Estimates for ideal, clean interfaces

Q: What does ML-predicted r2SCAN+rVV10 give for P4/mmm TiAl(101) on R3m Sb2TeSe2(0001) (remark: this method failed a lab check: work of separation)?
A: The ideal work of separation (W_sep) is 1 J/m².

Task: estimate the ML-predicted r2SCAN+rVV10 result for a bct In(001)/cubic RuSe₂(100) stack (remark: this method failed a lab check: work of separation).
Answer: ideal work of separation (W_sep) 1.26 J/m²

Q: What does ML-predicted r2SCAN+rVV10 give for a cubic Sc₄C₃(100)/B1 NaH(100) stack?
A: The ideal work of separation (W_sep) is 1.05 J/m².

Task: estimate the ML-predicted r2SCAN+rVV10 result for a tetragonal TaP(101)/zircon-type CaCrO₄(110) stack (remark: this method failed a lab check: work of separation).
Answer: ideal work of separation (W_sep) 1.32 J/m²

Q: What does ML-predicted r2SCAN+rVV10 give for a L12 Ni₃Si(111)/tetragonal WSi₂(101) stack?
A: The ideal work of separation (W_sep) is 3.99 J/m².

Q: What does ML-predicted r2SCAN+rVV10 give for P-62m TaN(11-20) on P21/c Co2Al9(001)?
A: The ideal work of separation (W_sep) is 2.92 J/m².

Q: What does ML-predicted r2SCAN+rVV10 give for a hexagonal NbB₂(0001)/face-centered cubic Pt(110) stack?
A: The ideal work of separation (W_sep) is 5.99 J/m².

Q: What does ML-predicted r2SCAN+rVV10 give for Cr(110)/B-terminated TiB₂(0001) (remark: this method has passed no lab check, and failed one on pairs that react)?
A: The separation work is 5.52 J/m².

Q: What does ML-predicted r2SCAN+rVV10 give for a cubic AcH₂(110)/trigonal Zr₅Te₆(112̄0) stack?
A: The ideal work of separation (W_sep) is 1.26 J/m².

Q: What does ML-predicted r2SCAN+rVV10 give for Rh(111)/Ta₂B(101) (remark: this method has passed no lab check, and failed one on pairs that react)?
A: The separation work is 5.53 J/m².

Task: estimate the ML-predicted r2SCAN+rVV10 result for a cubic SrTl(100)/B1 LiF(100) stack (remark: this method failed a lab check: work of separation).
Answer: ideal work of separation (W_sep) 0.45 J/m²

Q: What does ML-predicted r2SCAN+rVV10 give for a hexagonal Ru(0001)/hexagonal TaSi₂(0001) stack?
A: The ideal work of separation (W_sep) is 5.78 J/m².

Task: estimate the ML-predicted r2SCAN+rVV10 result for a cubic Mo₃Ge(111)/cubic Co₂MnSi(111) stack.
Answer: ideal work of separation (W_sep) 5.31 J/m²

Q: What does ML-predicted r2SCAN+rVV10 give for a L12-ordered CuAu₃(100)/rhombohedral Pd₂₀Te₇(112̄0) stack?
A: The ideal work of separation (W_sep) is 2.47 J/m².

Task: estimate the ML-predicted r2SCAN+rVV10 result for P63/mmc Sr(10-10) on P6/mmm ThNi2(10-10).
Answer: ideal work of separation (W_sep) 2.65 J/m²

Task: estimate the ML-predicted r2SCAN+rVV10 result for a tetragonal ZrSiS(001)/cubic Laves phase MgCu₂(100) stack.
Answer: ideal work of separation (W_sep) 1.4 J/m²

Task: estimate the ML-predicted r2SCAN+rVV10 result for a body-centered cubic W(110)/FeB-type ZrGe(110) stack.
Answer: ideal work of separation (W_sep) 3.78 J/m²

Task: estimate the ML-predicted r2SCAN+rVV10 result for P4/nmm LaOCl(001) on P4/nmm PrOI(001).
Answer: ideal work of separation (W_sep) 0.38 J/m²

Q: What does ML-predicted r2SCAN+rVV10 give for a cubic ZrC(100)/ε-Cu₁₅Si₄(100) stack?
A: The ideal work of separation (W_sep) is 2.75 J/m².

Task: estimate the ML-predicted r2SCAN+rVV10 result for an orthorhombic RuB₂(110)/rhombohedral B₆As(011̄2) stack (remark: this method failed a lab check: work of separation).
Answer: ideal work of separation (W_sep) 3.37 J/m²

Task: estimate the ML-predicted r2SCAN+rVV10 result for Fm-3m Ca(100) on Fm-3m Al(100).
Answer: ideal work of separation (W_sep) 1.7 J/m²

Task: estimate the ML-predicted r2SCAN+rVV10 result for Fm-3m Ir(111) on Pnma BiCuS2(001) (remark: this method failed a lab check: work of separation).
Answer: ideal work of separation (W_sep) 2.01 J/m²

Q: What does ML-predicted r2SCAN+rVV10 give for P63/mmc V2AlC(0001) on Pm-3m LaPd3(111)?
A: The ideal work of separation (W_sep) is 3.65 J/m².

Q: What does ML-predicted r2SCAN+rVV10 give for Fm-3m ZrC(100) on Fm-3m Co2MnGe(100)?
A: The ideal work of separation (W_sep) is 3.47 J/m².